Machine-learning estimates for possibly hypothetical materials (not simulated directly):

With ML-HSE06 with spin–orbit coupling, we obtain for the Sn0.03125Ge0.96875/Si0.09375Ge0.90625 interface on In0.375Al0.625As(001) (remark: this method failed a lab check) a conduction band lineup (Si0.09375Ge0.90625 measured from Sn0.03125Ge0.96875) of 0.06 eV.